Estimates for ideal, clean interfaces

Q: What does ML-r2SCAN+rVV10 give for L12 VIr₃(111) grown on fcc Pd(100)?
A: The work of separation is 4.44 J/m².

Q: What does ML-r2SCAN+rVV10 give for bcc Li(110) grown on cubic NdSe(100)?
A: The work of separation is 0.88 J/m².

Task: estimate the ML-r2SCAN+rVV10 result for cubic MgSe(100) grown on rhombohedral NaLuS₂(101̄4).
Answer: work of separation 1.14 J/m²

Task: estimate the ML-r2SCAN+rVV10 result for Fm-3m NdSb(100) on P-6m2 WN(10-10).
Answer: work of separation 1.37 J/m²

Q: What does ML-r2SCAN+rVV10 give for P63/mmc Be(0001) on Pnma Sn2S3(001) (remark: this method failed a lab check: work of separation)?
A: The work of separation is 0.55 J/m².

Task: estimate the ML-r2SCAN+rVV10 result for B2 ErMg(110) grown on zinc-blende ZnTe(110) (remark: this method failed a lab check: work of separation).
Answer: work of separation 1.63 J/m²

Task: estimate the ML-r2SCAN+rVV10 result for cubic NbN(100) grown on tetragonal Mo₃B₂(100).
Answer: work of separation 4.56 J/m²

Q: What does ML-r2SCAN+rVV10 give for orthorhombic Bi₂TeO₆(010) grown on trigonal BaMg₂As₂(0001)?
A: The work of separation is 1.65 J/m².

Q: What does ML-r2SCAN+rVV10 give for tetragonal SrS₂(112) grown on cubic CoO(100)?
A: The work of separation is 1.07 J/m².

Task: estimate the ML-r2SCAN+rVV10 result for P63/m Ti3Se4(10-10) on P-62m SrAs(10-10) (remark: this method failed a lab check: work of separation).
Answer: work of separation 1.43 J/m²

Q: What does ML-r2SCAN+rVV10 give for tetragonal MoSi₂(001) grown on cubic AcH₂(110)?
A: The work of separation is 1.63 J/m².

Task: estimate the ML-r2SCAN+rVV10 result for tetragonal Ti₅Se₄(100) grown on tetragonal Na₂HgO₂(001) (remark: this method failed a lab check: work of separation).
Answer: work of separation 1.01 J/m²

Q: What does ML-r2SCAN+rVV10 give for orthorhombic SnS(100) grown on half-Heusler VFeSb(110)?
A: The work of separation is 1.29 J/m².

Task: estimate the ML-r2SCAN+rVV10 result for Pm-3m TbMg(100) on Pnma IrGe(001).
Answer: work of separation 3.64 J/m²

Q: What does ML-r2SCAN+rVV10 give for Fm-3m Co2FeAl(111) on P63mc CdS(10-10) (remark: this method failed a lab check: work of separation)?
A: The work of separation is 1.92 J/m².

Q: What does ML-r2SCAN+rVV10 give for α-Mg₃Sb₂(0001) grown on cubic NaCl(100)?
A: The work of separation is 0.47 J/m².